Surrogate-model predictions

α-Al2O3 (R-3c), Cu_i-F_i complex
functional: surrogate HSE06
binding energy with the Fermi level at mid-gap: 0.82 eV